Surrogate-model predictions

According to surrogate r2SCAN+rVV10, Fm-3m ScAs(100) on Fm-3m SnF3(100) (remark: this method failed a lab check: work of separation) has a work of separation of 0.74 J/m².
At the surrogate r2SCAN+rVV10 level, NbB$_{2}$(10$\bar{1}$1)/Li$_{2}$Te(110) (remark: this method failed a lab check: work of separation) shows a work of separation of 0.82 J/m².
At the surrogate r2SCAN+rVV10 level, HfPdSn(110)/PbSe(110) shows a work of separation of 1.96 J/m².
According to surrogate r2SCAN+rVV10, LiCl(100)/YSF(10$\bar{1}$0) has a work of separation of 0.35 J/m².
At the surrogate r2SCAN+rVV10 level, NiAl(110) in contact with shcherbinaite-type V$_{2}$O$_{5}$(001) (remark: this method failed a lab check: a work of adhesion's change between two substrates) shows a work of separation of 1.36 J/m².
According to surrogate r2SCAN+rVV10, Pm-3m LuMg(100) on Fd-3m YRh2(110) has a work of separation of 4.36 J/m².
According to surrogate r2SCAN+rVV10, Pm-3m YPd3(100) on Pm-3m ScRh3(110) has a work of separation of 3.74 J/m².
At the surrogate r2SCAN+rVV10 level, Li(111)/Ta(110) shows a work of separation of 2.05 J/m².
At the surrogate r2SCAN+rVV10 level, Pmc21 InGaN2(100) [wurtzite (11-20)] on Pmc21 AlGaN2(010) [wurtzite (10-10)] shows a work of separation of 1.55 J/m².
According to surrogate r2SCAN+rVV10, Pnma BiCuS2(001) on I4/mmm OsAl2(001) has a work of separation of 1.81 J/m².
According to surrogate r2SCAN+rVV10, tetragonal MoO$_{2}$(101)/BaCu$_{2}$S$_{2}$(001) (remark: this method failed a lab check: work of separation) has a work of separation of 1.09 J/m².
At the surrogate r2SCAN+rVV10 level, YB$_{2}$(11$\bar{2}$0)/AlNbO$_{4}$(20$\bar{1}$) (remark: this method failed a lab check: work of separation) shows a work of separation of 2 J/m².